formula; space group; method; predicted Eg^SOC [eV]
YGaZnGe2; I-4m2; ML-DFT-r2SCAN; 0.00
Al3RhCu2; P-3m1; ML-DFT-r2SCAN; 0.00
Zn2V2O7 (zinc pyrovanadate); C2/m; ML-DFT-HSE06; 3.52
Sc8Sb3Te4Se; R-3m; ML-DFT-r2SCAN; 0.00
BaTiWO6; P-31c; ML-DFT-r2SCAN; 3.30
Ca3MgS4; R-3m; ML-DFT-HSE06; 3.52
La3Mg2Mn3Ga8Si6Ir5; Cm; ML-DFT-r2SCAN; 0.00
TeGe3O9; Cc; ML-DFT-HSE06; 4.19